Machine-learning estimates, not calculations

ML-estimated r2SCAN+rVV10 gives the cubic Pd3Sn(100)/orthorhombic ZrSi2(010) interface an ideal work of separation of 4.36 J/m².